Estimates, from a fitted model

Columns: ML-estimated atomic volume Ω [Å³]; ML-estimated highest zone-centre phonon frequency [cm⁻¹]; ML-estimated bulk modulus K [GPa]; ML-estimated melting point [kelvin]
V2GaCu2BiO10, 12.6, 930, 85, 1330
Eu1 Ga2 Li1, 22, 310, 41.2, 1034
Hf2 O3, 12.1, 610, 200, 2454
B2SbH5C2Cl6, 18.7, 2700, 8.2, 358
Na1.8Cu0.2Al2B2O7, 12.6, 1300, 65, 1358
H4 Nb1 O6 Tl1 (space group Pbca), 10.8, 2800, 43.0, 726
Hg3BTaS7, 22, 800, 34.3, 1017
Cl21 Cs3 O4 Tb10, 25, 500, 34.5, 1218
TeH13C2Se2NO12, 10.2, 3200, 22.3, 469
Bi3 Cu1 Ti5, 19.5, 310, 96, 1463
Ba2Mn2.9Fe0.1Se6O18, 15.2, 850, 43.4, 1030
Yb0.7Pb0.3, 32, 130, 37.0, 1377
Ca2 Hg3 Na6 Se8, 25, 240, 31.6, 1129
Ba1 Cl4 Mo1 O15, 15.1, 1200, 22.0, 495
F2 H14 I6 O5 Zn1, 16.8, 2800, 12.9, 460
NbAg5.6Cu1.4Se6, 22, 270, 46.0, 1094
Cs2 Pd1 S15 (space group Cc), 27, 540, 11.7, 529
Ba0.2Sr0.8HfO3, 13.9, 790, 164, 2860
B1 Eu1 Li6 O6, 9.6, 1100, 84, 1402
Bi2 Cu1 O6, 12.8, 660, 117, 1156
Co1 K5 O11 S1 Si2, 15.6, 1100, 47.0, 1139
Br2 H2 Hg2 I4 K2 O1, 31, 1200, 13.4, 512
H8TiC4O2I2, 13.9, 3200, 10.4, 487
Lu0.1Nd0.9O4V, 14.3, 880, 118, 2013
MgCu3H6Br2O6, 11.5, 3000, 38.3, 827
Nd2 O6 W1 Zn1, 12.5, 690, 157, 1923
Pt3 Si5 Sm2, 17.1, 420, 157, 1878
TaH5C2SCl5, 17.5, 2800, 9.6, 433
Ca0.99Y0.1Ti0.9Pr0.01O3, 11.4, 800, 172, 2082
Fe2Ru15I2Ba8O, 23, 380, 73, 1318
Cl1 Dy6 H7 O4 S1, 13.3, 1400, 94, 1657
Al1 H2 I6 Na1 Sr1 Te1, 35, 1200, 13.0, 566